Compound; Method; Remark; n-SBH [eV]
X1-La2SiO5(100) covered by cubic Ir3Ge7(110); ML-r2SCAN+rVV10 with HSE06 band edges; this method failed a lab check; 2.65
P-3m1 Co2AlSi2(0001) on Cmcm CaSO4(001); ML-r2SCAN+rVV10 with HSE06 band edges; this method failed a lab check; 3.71
tetragonal GeO2(100) covered by cubic YZn(110), lattice match 2; ML-r2SCAN+rVV10 with HSE06 band edges; this method failed a lab check; -0.23
Fd-3m LaNi2(111) on Fm-3m Li2O(111); ML-r2SCAN+rVV10 with HSE06 band edges; this method failed a lab check; 2.47
P42/mnm CrO2(100) on P21/c As2Se3(010); ML-r2SCAN+rVV10 with HSE06 band edges; this method failed a lab check; 1.70
tetragonal SnF4(001) covered by tetragonal Hf3Te2(001); ML-r2SCAN+rVV10 with HSE06 band edges; this method failed a lab check; 0.04
cubic CsPbF3(110) covered by cubic FeCo(110); ML-r2SCAN+rVV10 with HSE06 band edges; this method failed a lab check; 1.55
Fm-3m NbN(100) on Pnma GeS(100); ML-r2SCAN+rVV10 with HSE06 band edges; this method failed a lab check; 0.28
Fm-3m ScB12(110) on Cmc21 Bi2GeO5(100); ML-r2SCAN+rVV10 with HSE06 band edges; this method failed a lab check; 0.83
Fm-3m ZrN(100) on I4/mcm BaTe2(101); ML-r2SCAN+rVV10 with HSE06 band edges; this method failed a lab check; 0.67
Fm-3m CoSi2(111) on Pnma YFeO3(110); ML-r2SCAN+rVV10 with HSE06 band edges; this method failed a lab check; 0.90
chalcopyrite MgGeAs2(001) covered by orthorhombic ScGe2(010); ML-r2SCAN+rVV10 with HSE06 band edges; this method failed a lab check; 0.88
P6/mmm YCu5(0001) on Fm-3m PbSe(100); ML-r2SCAN+rVV10 with HSE06 band edges; this method failed a lab check; -0.27
tetragonal ZnF2(100) covered by hexagonal MgB2(10-10); ML-r2SCAN+rVV10 with HSE06 band edges; this method failed a lab check; 1.02
R-3m Y2C(0001) on Fm-3m SrS(100); ML-r2SCAN+rVV10 with HSE06 band edges; this method failed a lab check; 0.09
Cmmm Nb5B6(010) on R-3c Fe2O3(01-12); ML-r2SCAN+rVV10 with HSE06 band edges; this method failed a lab check; 1.17